MoSnAs (C2/m), (20-1) surface by ML-r2SCAN -> surface energy 0.8 J/m2
Hg₂Al₃₀O₄₆(O₂) (P1, no. 1) by ML-r2SCAN -> bulk modulus 222 GPa
cubic CaS(100) covered by hexagonal MoP(0001) by ML-r2SCAN+rVV10 with HSE06 band edges (remark: this method failed a lab check) -> electron barrier 0.4 eV
amorphous Nb35As16Si49 by ML-r2SCAN (remark: a learned potential made the glass) -> static dielectric constant 18
non-crystalline Co-P-B (33 at.% P and 14 at.% B, balance Co) by ML-r2SCAN (remark: a learned potential made the glass) -> density 6.7 g/cm³
Au₅Ac₂Te (I4mm, no. 107) by ML-HSE06 -> estimated band gap 0.0 eV
Ni5Ga3 on 4H-SiC(0001) by ML-r2SCAN with HSE06 band edges (remark: this method failed a lab check) -> electron barrier 1.4 eV
Cu₂HgSiSe₄ (Pmn2₁, no. 31), aluminum replacing silicon, at the allowed chemical potentials that minimize its formation energy by ML-r2SCAN with HSE06 band edges (remark: further charges may be stable) -> formation energy with Fermi level in mid gap 0.4 eV
Sc₄MgIn₅ (P4/mmm, no. 123), (112) surface by ML-r2SCAN -> work function 3.9 eV
SrMn₃O₄ (Pnma, no. 62), (011) surface by ML-r2SCAN -> surface energy 0.9 J/m2
Mo (Im3̄m, no. 229), dilute limit of Cu doping by ML-r2SCAN -> heat of solution from its element 1.1 eV
CdIn₂Ga₂P₄S (R3m, no. 160) by ML-r2SCAN+rVV10 -> bulk modulus 75 GPa
interface of In₀.₈₁₂₅Ga₀.₁₈₇₅As₀.₅P₀.₅ with GaSb₀.₁₂₅As₀.₈₇₅, strained to AlAs₀.₈₁₂₅Sb₀.₁₈₇₅ (001) by ML-HSE06 + SOC (remark: this method failed a lab check) -> electron barrier from the first layer into the second 0.2 eV
CaHf₂WO₈ (Cmmm, no. 65), (010) surface by ML-PBEsol -> surface energy 0.7 J/m2
a-Fe-B-P-Si (17 at.% B, 13 at.% P and 4 at.% Si, balance Fe) by ML-r2SCAN (remark: a learned potential made the glass; the modulus is about 15% above a fully relaxed glass's) -> Young's modulus 171 GPa
Si(100)/AuCu₃ interface by ML-r2SCAN with HSE06 band edges (remark: this method failed a lab check) -> electron barrier 0.6 eV
In (I4/mmm, no. 139), dilute limit of Nb doping by ML-r2SCAN -> heat of solution from its element 1.2 eV
BL LaSe₂S by ML-r2SCAN+rVV10 (remark: this method failed a lab check) -> work of separation 0.36 J/m²
BaCa₇Sn₈H₄Br₂₈ (Cc, no. 9) by ML-r2SCAN -> electronic permittivity by r2SCAN 4.2
ScSb3Te6 (R3m), Sc and Sb on each other's sites, charge: 0 by ML-r2SCAN+rVV10 -> energy to exchange two nearby atoms -0.1 eV
KGeSb (P6₃mc, no. 186) by ML-r2SCAN+rVV10 -> estimated band gap 0.5 eV
Y₂MnZnN (P4/mmm, no. 123) by ML-r2SCAN -> energy of formation -0.9 eV/atom
CoV(PO₄)₂F₂ (P1̄, no. 2) by ML-HSE06 -> estimated band gap 2.3 eV
RbBiSeS (P1̄, no. 2) by ML-r2SCAN+rVV10 -> mean electron mass 0.5 m_e
Y₆N₂Bi₃ (I4/mmm, no. 139) by ML-r2SCAN+rVV10 -> energy of formation -1.3 eV/atom
ZnTe₂O₅ (Pbcn, no. 60) by ML-r2SCAN -> mean linear thermal expansion at 300 K 9 ppm/K
Ta10Nb8VIn4Mo2 (Cmmm) by ML-r2SCAN -> estimated band gap 0.0 eV
non-crystalline SiAlCaON (18.7 at.% Si, 12.2 at.% Al, 9.7 at.% Ca, 47.5 at.% O and 11.9 at.% N) by ML-r2SCAN with HSE06's shift (remark: a learned potential made the glass; this method failed a lab check) -> estimated Tauc gap 5.5 eV
tantalum containing dissolved zinc at 600 kelvin by ML-r2SCAN -> free energy of segregation to grain boundaries -0.8 eV
CsNbF6 (Pmm2) by ML-r2SCAN -> mean electron mass 28 m_e
CaTiGe₃As₅ (P4mm, no. 99) by ML-r2SCAN -> bulk modulus 68 GPa
MgSiN₂ (P6̄, no. 174) by ML-r2SCAN -> estimated band gap 3.5 eV